## SnHfGa (P4/nmm, no. 129)
ML-r²SCAN results
electronic DOS at the Fermi energy: 0.43 per eV per atom

## HfSrS4 (Cm, no. 8)
ML-r²SCAN results
ρ: 4.6 g/cm³

## Sc6GeSe5 (P31m)
ML-r²SCAN results
interband ε_2 at 1.25 eV: 5.1

## PtV8Ti7C16 (P-1, no. 2)
ML-r²SCAN results
Young's modulus of elasticity: 471 GPa

## Bi2GaLiCs2 (Ibam, no. 72)
ML-r2SCAN with spin–orbit coupling results
α (VB spin splitting): 0.000 eV Å

## Sn8Au3Ni (R-3, no. 148)
ML-r²SCAN results
T_lum (film thickness 10 nm): 14 %

## ScHfTa2Pt4 (P2/m)
ML-r²SCAN results
minimum plasma frequency: 3.9 eV

## Ba2AgGe2Au6 (P31m)
ML-r²SCAN results
elastic stiffness constant C13: 48 GPa